Surrogate-model predictions

estimated r²SCAN+rVV10 run on SnNb2O6(100) (C2/c) with a MgTe(10-10) (P6_3mc) overlayer finished: work of separation = 0.25 J/m²
estimated r²SCAN+rVV10 run on KBr(110) covered by Au(001) (remark: this method failed a lab check: a work of adhesion's change between two substrates) finished: work of separation = 0.49 J/m²
estimated r²SCAN+rVV10 run on GeO2(100) (P4_2/mnm) with a K2S(110) (Fm-3m) overlayer finished: work of separation = 0.56 J/m²
estimated r²SCAN+rVV10 run on ZrTe2(0001) (P-3m1) with a Pm(0001) (P6_3/mmc) overlayer finished: work of separation = 1.73 J/m²
estimated r²SCAN+rVV10 run on As2Te3(001) (C2/m) with a HfS2(0001) (P-3m1) overlayer finished: work of separation = 0.27 J/m²
estimated r²SCAN+rVV10 run on Rh(111) (Fm-3m) with a Zr2Se(100) (Pnnm) overlayer finished: work of separation = 3.2 J/m²
estimated r²SCAN+rVV10 run on Pm-3m HoRh(110) on I-42d CuGaSe2(110) (remark: this method failed a lab check: work of separation) finished: work of separation = 1.9 J/m²
estimated r²SCAN+rVV10 run on Tm(10-10) (P6_3/mmc) with a LaZn(110) (Pm-3m) overlayer finished: work of separation = 2.08 J/m²
estimated r²SCAN+rVV10 run on Sn-terminated Zr2SnC(0001) covered by Al(111) (remark: this method has passed no lab check, and failed one on pairs that react) finished: work of separation = 1.84 J/m²
estimated r²SCAN+rVV10 run on PdP2O6(010) (Pmna) with an Au(111) (Fm-3m) overlayer (remark: this method failed a lab check: work of separation) finished: work of separation = 0.46 J/m²
estimated r²SCAN+rVV10 run on P4/mmm FePt(001) on R32 Ni3Se2(10-11) finished: work of separation = 2.74 J/m²
estimated r²SCAN+rVV10 run on AlN(11-20) (P6_3mc) with an YAlO3(001) (Pnma) overlayer finished: work of separation = 2.43 J/m²
estimated r²SCAN+rVV10 run on LiGaO2(100) covered by NiAl(110) (remark: this method failed a lab check: a work of adhesion's change between two substrates) finished: work of separation = 1.89 J/m²
estimated r²SCAN+rVV10 run on Li(110) (Im-3m) with a TiB(210) (Pnma) overlayer finished: work of separation = 1.85 J/m²
estimated r²SCAN+rVV10 run on K(110) on N-ended TaN(10−12) (tungsten carbide structure) (remark: this method has passed no lab check, and failed one on pairs that react) finished: work of separation = 1.32 J/m²
estimated r²SCAN+rVV10 run on HfO2(110) (Pca2_1) with an InP(110) (F-43m) overlayer finished: work of separation = 0.87 J/m²
estimated r²SCAN+rVV10 run on Pm-3n V3Sb(110) on P-43m Cu3TaTe4(110) (remark: this method failed a lab check: work of separation) finished: work of separation = 2.79 J/m²
estimated r²SCAN+rVV10 run on CaCl2(010) (Pnnm) with a Ga4GeO8(001) (C2/m) overlayer finished: work of separation = 0.66 J/m²
estimated r²SCAN+rVV10 run on CuAl2(110) (I4/mcm) with an YP(100) (Fm-3m) overlayer finished: work of separation = 1.56 J/m²
estimated r²SCAN+rVV10 run on Rh2P(110) (Fm-3m) with a ScNi2(110) (Fd-3m) overlayer finished: work of separation = 4.13 J/m²
estimated r²SCAN+rVV10 run on I-43d Th3Sb4(110) on I4/mmm Th2N2Te(102) finished: work of separation = 1.04 J/m²
estimated r²SCAN+rVV10 run on P-3m1 ZrTe2(0001) on Pm-3m Ni3Si(110) finished: work of separation = 1.85 J/m²
estimated r²SCAN+rVV10 run on Im-3m Ta(110) on Pm-3n Nb3Ge(100) finished: work of separation = 4.29 J/m²
estimated r²SCAN+rVV10 run on Sm2O2Te(103) (I4/mmm) with a Ge(110) (Fd-3m) overlayer finished: work of separation = 0.95 J/m²
estimated r²SCAN+rVV10 run on Au(100) (Fm-3m) with a Ru2Si(010) (Pnma) overlayer finished: work of separation = 3.08 J/m²
estimated r²SCAN+rVV10 run on TiIr3(110) (Pm-3m) with a MgPd(110) (Pm-3m) overlayer finished: work of separation = 3.47 J/m²
estimated r²SCAN+rVV10 run on Mg(0001) (P6_3/mmc) with a TiB2(0001) (P6/mmm) overlayer finished: work of separation = 3.8 J/m²
estimated r²SCAN+rVV10 run on NaTaO3(001) covered by CuZn(110) (remark: this method failed a lab check: a work of adhesion's change between two substrates) finished: work of separation = 0.78 J/m²
estimated r²SCAN+rVV10 run on HoN(100) (Fm-3m) with a TaSi2(0001) (P6_422) overlayer (remark: this method failed a lab check: work of separation) finished: work of separation = 2.13 J/m²
estimated r²SCAN+rVV10 run on IrF3(0001) (R-3c) with a Pd3Sn(111) (Pm-3m) overlayer (remark: this method failed a lab check: work of separation) finished: work of separation = 1.67 J/m²
estimated r²SCAN+rVV10 run on Cu2HgSiTe4(001) (I-42m) with an AgLaOS(001) (P4/nmm) overlayer finished: work of separation = 1.04 J/m²
estimated r²SCAN+rVV10 run on Pd4Se(100) (P-42_1c) with a Ti5Te4(100) (I4/m) overlayer finished: work of separation = 2.01 J/m²